# ML estimates for real and hypothetical materials (not simulated directly)

Q: What does ML-r²SCAN+rVV10 give for a praseodymium oxychloride (001)/copper(111) junction, fit 2?
A: The shortest interatomic distance across the interface is 2.50 Å.

Q: What does ML-r²SCAN+rVV10 give for an Y$_{5}$Si$_{3}$(10$\bar{1}$0)/tantalum diantimonide (20$\bar{1}$) junction?
A: The shortest interatomic distance across the interface is 2.67 Å.

Q: What does ML-r²SCAN+rVV10 give for a V$_{2}$GaC(10$\bar{1}$0)/tantalum dioxide (100) junction?
A: The shortest interatomic distance across the interface is 1.91 Å.

Q: What does ML-r²SCAN+rVV10 give for a strontium fluoride (110)/lanthanum disilicate (011) junction?
A: The shortest interatomic distance across the interface is 2.41 Å.